Every entry in this file is a machine-learned estimate of what the listed functional would return, not a calculated or measured result. Some random noise has been added.

What does ML-HSE06 give for the incremental binding energy (separate cluster and interstitial minus the combined complex, all neutral) of germanium containing an interstitial Mo atom attached to the Be2V complex? about 2.45 eV.
Our ML-HSE06 estimate of the interstitial trapping energy for a single Hf interstitial trapped by the dopant-decorated vacancy S3V in Ge (Fd-3m) (remark: all defects neutral) is 2.9 eV.
Checked the ML-HSE06 neutral-pair binding energy for a single N atom replacing Ge and interstitial Pt on neighbouring sites in SiGe and got 2.17 eV.
For the total vacancy-dopant binding energy of the vacancy-centred Te3InV cluster in silicon (remark: all defects neutral), ML-HSE06 yields about 9.7 eV.
For the sequential binding energy (energy with which the preformed neutral cluster holds one further neutral interstitial) of a complex of one vacancy and one S on adjoining lattice sites in Si (Fd-3m) with an extra vanadium atom between lattice sites attached, ML-HSE06 yields 2.7 eV.
When interstitial C held at a complex of one vacancy and four Zn on adjoining lattice sites in silicon is treated with ML-HSE06, the interstitial trapping energy (energy before capture minus energy after, neutral charge states throughout) is 3.2 eV.
What does ML-HSE06 give for the overall binding energy of a single Ga4V defect in germanium (remark: all defects neutral)? 2.3 eV.
For a system consisting of interstitial vanadium held at a vacant site bordered by three Zn in substitutional positions in Si, the ML-HSE06 capture energy (drop in energy on adding one neutral interstitial to the neutral cluster) is 2.28 eV.
The short answer is that the ML-HSE06 binding energy (drop in energy from two distant neutral defects to one neutral pair) for a complex of the C-on-Ge substitution and Hf occupying one Ge site at nearest-neighbour separation in Ge is about 1.66 eV.
The predicted association energy (energy released on pairing, with all species neutral) for one O atom in an interstitial position immediately neighbouring one C atom in place of a host Ge atom in SiGe, using ML-HSE06, is 0.49 eV.
If ML-HSE06 is used for a complex of one vacancy and one Bi and one Zn on adjoining lattice sites in silicon, the resulting overall cluster binding energy (all species neutral, positive when more stable than the fully separated parts) is 4.3 eV.
